Q: What does ML-DFT-r2SCAN give for amorphous Hf₀.₈₂Al₀.₁₈O₁.₂₇N₀.₄₂ (remark: a learned potential made the glass)?
A: The low-frequency dielectric constant is 20.2.

Q: What does ML-r²SCAN+D4 give for the (0001) surface of Y4C3 (space group R-3m)?
A: The specific surface energy is 0.75 J m⁻².

Task: estimate the ML-r²SCAN+rVV10 result for amorphous Ga₂O₃-MgO (molar ratio 85.2:14.8) (remark: a learned potential made the glass).
Answer: energy of formation from the elements -2.07 eV atom⁻¹

Q: What does ML-r²SCAN on a learned potential's paths give for N migration by the vacancy mechanism in ScTi3N (space group Pmn21) (path: the easiest)?
A: The migration barrier is 2.63 eV.

Q: What does ML-rev-vdW-DF2 give for LaAg₂Ga₂ (space group I4/mmm, #139)?
A: The ΔEf is -0.42 eV atom⁻¹.

Task: estimate the ML-DFT-PBEsol result for the (201̄) face of La₂AuAl₂ (space group C2/m, #12).
Answer: specific surface energy 0.81 J m⁻²

Task: estimate the ML-r²SCAN with HSE06 band edges result for the LaGa₂/AlGaN₂ (0001) metal-semiconductor junction (remark: this method failed a lab check).
Answer: n-type Schottky barrier 1.08 eV

Q: What does ML-r²SCAN+rVV10 give for Ca3In2P4 (space group C2/m)?
A: The isotopically pure average lattice thermal conductivity at room temperature (r2SCAN, BTE) is 2.61 W/(m K).